Surrogate-model predictions

Compound; Space group; Case; Theory; Remark; Result
ZnTe; F-43m; +4 state of the Ta interstitial, zinc-blende; ML-predicted r2SCAN; -; hopping barrier for long-range diffusion 1.59 eV
zinc-blende InP; F-43m; extra O atom between lattice sites immediately neighbouring one Ti atom in place of a host In atom; ML-HSE06; -; binding energy for Ti_In(+1) + O_i(0) → Ti_In–O_i(+1) 0.42 eV
WS2; P63/mmc; Sb in interstitial configuration in the +1 charge state, bulk 2H; ML-estimated r2SCAN; -; long-range migration barrier 1.14 eV
α-quartz SiO2; P3221; first-neighbour pair formed by the Be_Si substitutional defect and a single Ga atom replacing Si; estimated HSE06; shallow levels aren't counted; distance of the -1/-2 level below the conduction band 4.57 eV
SiC; F-43m; +3 state of mobile interstitial N, 3C; ML-estimated r2SCAN; -; migration barrier 2.4 eV
hafnon, HfSiO4; -; Ba-on-Hf substitution next to Cd at a site normally held by Si; ML-HSE06; -; energy released by the reaction Ba_Hf(-2) + Cd_Si(-1) → Ba_Hf–Cd_Si(-3) -0.19 eV
diamond-cubic Ge; Fd-3m; Cr interstitial immediately neighbouring substitutional Sb on the Ge site; surrogate HSE06; -; charge-conserving binding energy for Sb_Ge(+1) + Cr_i(0) → Sb_Ge–Cr_i(+1) 0.15 eV
bixbyite Y2O3; -; first-neighbour pair formed by the Fe interstitial and Cl at an interstitial site; ML-HSE06; -; binding energy of the pair in charge state +3 -0.07 eV
hexagonal La2O3; -; Cl on O's site next to interstitial Na; estimated HSE06; -; neutral binding energy 0.36 eV
HfO2; Pca21; V_Hf-Ni_i complex; surrogate HSE06; shallow levels aren't counted; transition level above valence band (-2/-3) 3.49 eV
wurtzite GaN; -; Be replacing a Ga atom paired with interstitial Cl; ML-predicted HSE06; shallow levels aren't counted; transition level for +1/0 relative to the VBM 0.13 eV
orthorhombic Si2N2O; -; Ag in place of one Si atom next to an Al_Si substitution; ML-predicted HSE06; -; binding energy at E_F = the conduction band's bottom -1.77 eV
fluorite CaF2; -; nearest-neighbor pair of Ti substituting for Ca and As on the F site; surrogate HSE06; shallow levels aren't counted; position of the +6/+4 level above the VBM 1.78 eV
diamond; -; vacancy-mediated Se_C (V_C partner) with charge -2; ML-predicted HSE06; -; energy barrier for diffusion (excluding formation) 9.08 eV
2H-WSe2; P63/mmc; B_W-O_i pair; ML-estimated HSE06; -; charge-neutral pair binding energy 0.81 eV
monoclinic Ga2O3; -; substitutional Nb on the Ga site with interstitial Ga as its nearest neighbour; ML-estimated HSE06; shallow levels aren't counted; thermodynamic +3/+1 level above the valence band 3.6 eV
CuAu-I ordered InGaAs2; P-4m2; complex of Na in place of one Ga atom and Sc at an In site, an ordered alloy; surrogate HSE06; -; binding energy in the neutral charge state 0.1 eV
ZrSiO4; I41/amd; vanadium migration by the interstitial mechanism, zircon-type, charge +3; surrogate DFT-HSE06; -; migration barrier 0.67 eV
rutile SnO2; -; nearest-neighbor pair of a missing O atom and Mg replacing a Sn atom; surrogate HSE06; shallow levels aren't counted; ε(+1/0) measured down from the conduction band edge 2.27 eV
SiGe, ordered as zinc blende (the real alloy is random); -; Mg replacing a Ge atom paired with a Cr_i interstitial; ML-predicted HSE06; -; defect-pair binding energy for Mg_Ge(-2) + Cr_i(+2) → Mg_Ge–Cr_i(0) 1.87 eV
InGaZnO4; P2/m; Te at an O site paired with Zn in place of one Ga atom, an ordered alloy; ML-predicted HSE06; shallow levels aren't counted; transition level above valence band (0/-1) 1.75 eV
HfZrO4; Pc; nearest-neighbor pair of a Li interstitial and interstitial H, an ordered alloy; ML-estimated HSE06; shallow levels aren't counted; transition level above valence band (+2/0) 3.76 eV
rhombohedral LiTaO3; -; Ga(O) diffusing via V(O) with charge -1; estimated r2SCAN; -; migration barrier 3.26 eV
wurtzite AlN; -; 1NN complex of an extra Ni atom between lattice sites with an interstitial K atom; surrogate HSE06; -; complex binding energy, K_i(+1) + Ni_i(0) → K_i–Ni_i(+1) 0.25 eV